Machine-learning estimates.

We ran ML-DFT (r2SCAN) on Ni2PtO8 [C2/m] and found that its reflectance at a wavelength of 633 nm is 35.1 %.
We ran ML-DFT (r2SCAN) on ZrTa4W [C2/m] and found that its reflectance at a wavelength of 633 nm is 53.9 %.
When Sr2Ni5Ag5 [Pmmm] is calculated with ML-DFT (r2SCAN), the reflectance at a wavelength of 633 nm is 58.7 %.
When MgTa6MnCr5Co4 [Immm] is calculated with ML-DFT (r2SCAN), the reflectance at a wavelength of 633 nm is 57.7 %.